Estimates for ideal, clean interfaces

Crystal & Functional & Remark & Work of separation [J/m2] \\
\hline
KH(110)/SrTiO$_3$(100) junction & ML-estimated r2SCAN+rVV10 & - & 1.4 \\
Nb$_5$Si$_3$(110)/VH$_2$(111) junction & ML-estimated r2SCAN+rVV10 & - & 3.3 \\
I4/m Hf5Te4(100) on Fm-3m SrO(100) & ML-estimated r2SCAN+rVV10 & this method failed a lab check: work of separation & 0.3 \\
TaS$_3$(10$\bar{2}$)/NaYS$_2$(0001) junction & ML-estimated r2SCAN+rVV10 & this method failed a lab check: work of separation & 0.3 \\
RuAl(110) on La2SiO5(100) (X1 oxyorthosilicate structure) & ML-estimated r2SCAN+rVV10 & this method failed a lab check: a work of adhesion's change between two substrates & 1.1 \\
CoCr$_2$O$_4$(111)/MgGeP$_2$(100) junction & ML-estimated r2SCAN+rVV10 & - & 1.7 \\
MgPd(110)/LaGa$_2$(0001) junction & ML-estimated r2SCAN+rVV10 & - & 2.3 \\
Be(10$\bar{1}$0)/Al$_4$CO$_4$(010) junction & ML-estimated r2SCAN+rVV10 & this method failed a lab check: work of separation & 1.2 \\